Estimated by a model fitted to DFT

Within surrogate r²SCAN+rVV10, Ti(10-10) deposited on SrMg2N2(10-11) (remark: this method failed a lab check: work of separation) is found to have a work of separation of 2.39 J/m2.
V5Si3(101) deposited on Li2CN2(101) was studied in surrogate r²SCAN+rVV10 (remark: this method failed a lab check: work of separation), where its work of separation equals 1.24 J/m2.
Within surrogate r²SCAN+rVV10, TaO2(100) deposited on ferroelectric orthorhombic ZrO2(210) (remark: this method failed a lab check: work of separation) is found to have a work of separation of 2.17 J/m2.
Within surrogate r²SCAN+rVV10, CdTe(110) deposited on CaIr2P2(10-10) is found to have a work of separation of 0.95 J/m2.
Within surrogate r²SCAN+rVV10, HfTe2(0001) deposited on bcc W(111) is found to have a work of separation of 1.55 J/m2.
Within surrogate r²SCAN+rVV10, YIr2(110) deposited on Ti2AlN(0001) is found to have a work of separation of 5.13 J/m2.
Within surrogate r²SCAN+rVV10, Pm-3m TiRu(100) on F-43m BN(110) (remark: this method failed a lab check: work of separation) is found to have a work of separation of 2.95 J/m2.
bcc W(110) deposited on ZrNi3(10-10) was studied in surrogate r²SCAN+rVV10, where its work of separation equals 5.12 J/m2.
Within surrogate r²SCAN+rVV10, LiC(011) deposited on SrSe(100) is found to have a work of separation of 0.48 J/m2.
Within surrogate r²SCAN+rVV10, BaHCl(001) deposited on BaZrO3(100) is found to have a work of separation of 0.78 J/m2.
the Rh(001)–CeO2(110) (fluorite type) interface was studied in surrogate r²SCAN+rVV10 (remark: this method failed a lab check: a work of adhesion's change between two substrates), where its work of separation equals 1.96 J/m2.
Within surrogate r²SCAN+rVV10, Tc(0001) deposited on ZrGe2(001) is found to have a work of separation of 3.34 J/m2.
Cu2O(111) deposited on Ba2CaWO6(101) was studied in surrogate r²SCAN+rVV10, where its work of separation equals 1.12 J/m2.
Within surrogate r²SCAN+rVV10, Im-3m Nb(111) on Cmc21 BaMgF4(010) (remark: this method failed a lab check: work of separation) is found to have a work of separation of 0.82 J/m2.
Within surrogate r²SCAN+rVV10, Cu2HgSiTe4(110) deposited on SrBi2O4(100) is found to have a work of separation of 0.38 J/m2.
Pm-3m ZrIr3(100) on F-43m GaAs(100) was studied in surrogate r²SCAN+rVV10 (remark: this method failed a lab check: work of separation), where its work of separation equals 3.95 J/m2.
ScPtSb(100) deposited on ZrCoBi(100) was studied in surrogate r²SCAN+rVV10, where its work of separation equals 2.49 J/m2.
Within surrogate r²SCAN+rVV10, FePt(001) deposited on Bi(0001) is found to have a work of separation of 1.96 J/m2.
Within surrogate r²SCAN+rVV10, Nb2Se3(10-1) deposited on AgScSe2(0001) (remark: this method failed a lab check: work of separation) is found to have a work of separation of 0.66 J/m2.
cubic CdSe(110) deposited on Bi2O2Se(103) was studied in surrogate r²SCAN+rVV10, where its work of separation equals 0.62 J/m2.
KLaTe2(10-14) deposited on Ag2O(100) was studied in surrogate r²SCAN+rVV10, where its work of separation equals 1.66 J/m2.
P21/c As2S3(010) on P4/nmm BiOI(001) was studied in surrogate r²SCAN+rVV10, where its work of separation equals 0.21 J/m2.
I4/mcm W5Si3(110) on Fm-3m Pb(110) was studied in surrogate r²SCAN+rVV10, where its work of separation equals 2.08 J/m2.
Cmcm VB(010) on Pm-3m CsBr(110) was studied in surrogate r²SCAN+rVV10 (remark: this method failed a lab check: work of separation), where its work of separation equals 0.65 J/m2.
Pm-3m NdZn(110) on I4/mmm Na3PaF8(110) was studied in surrogate r²SCAN+rVV10 (remark: this method failed a lab check: work of separation), where its work of separation equals 1.2 J/m2.
ilmenite-type CaSnO3(01-12) deposited on hexagonal MoTe2(0001) was studied in surrogate r²SCAN+rVV10, where its work of separation equals 0.39 J/m2.
Within surrogate r²SCAN+rVV10, hexagonal MoS2(0001) deposited on AlInN2(010) [wurtzite (10-10)] is found to have a work of separation of 0.65 J/m2.
NbAs(001) deposited on TaNi2(001) was studied in surrogate r²SCAN+rVV10, where its work of separation equals 4.36 J/m2.
Within surrogate r²SCAN+rVV10, Pm-3n V3Sn(100) on I4/mcm Ni2B(101) is found to have a work of separation of 4.28 J/m2.
BaB2Se6(001) deposited on ScN(100) was studied in surrogate r²SCAN+rVV10, where its work of separation equals 0.43 J/m2.
Within surrogate r²SCAN+rVV10, CuAl(10-1) deposited on Pt(111) is found to have a work of separation of 4.43 J/m2.
Within surrogate r²SCAN+rVV10, cubic ZnS(100) deposited on HfGeO4(001) is found to have a work of separation of 0.53 J/m2.